Estimated by a model fitted to DFT

{"compound": "zinc blende GaAs", "space_group": "F-43m", "system": "nearest-neighbor Ga_As–F_As pair", "method": "ML-HSE06 hybrid DFT", "remark": "shallow levels aren't counted", "transition level below conduction band (+2/+1) [eV]": 1.32}
{"compound": "HfZrO4", "space_group": "Pc", "system": "B on Zr's site next to Cu on Zr's site, an ordered alloy", "method": "ML-HSE06 hybrid DFT", "binding energy (positive if they attract) (Fermi level at the conduction band's bottom) [eV]": -0.28}
{"compound": "hexagonal La2O3", "space_group": "P-3m1", "system": "nearest-neighbor H_i–Nb_La pair", "method": "estimated HSE06 hybrid DFT", "remark": "shallow levels aren't counted", "transition level above valence band (0/-1) [eV]": 4.23}
{"compound": "low quartz (SiO2)", "system": "nearest-neighbor Fe_i–Hf_Si pair", "method": "ML-predicted HSE06 hybrid DFT", "binding energy (positive if they attract) (between neutral defects) [eV]": 0.47}
{"compound": "diamond cubic Si", "space_group": "Fd-3m", "system": "nearest-neighbor S_Si–La_Si pair", "method": "ML-predicted HSE06 hybrid DFT", "remark": "shallow levels aren't counted", "transition level above valence band (0/-1) [eV]": 1.06}
{"compound": "zinc-blende ZnSe", "space_group": "F-43m", "system": "C on Se's site next to a vacancy of Se", "method": "ML-predicted HSE06 hybrid DFT", "remark": "shallow levels aren't counted", "transition level above valence band (0/-2) [eV]": 1.99}
{"compound": "4H-SiC", "space_group": "P63mc", "system": "interstitial F next to interstitial N", "method": "ML-estimated HSE06 hybrid DFT", "binding energy (positive if they attract) (F_i(+1) + N_i(+1) → F_i–N_i(+2)) [eV]": 1.7}
{"compound": "ZrO2", "space_group": "P21/c", "system": "interstitial chromium (Cr_i) diffusion, monoclinic, +4 charge state", "method": "surrogate HSE06 hybrid DFT", "migration barrier [eV]": 2.29}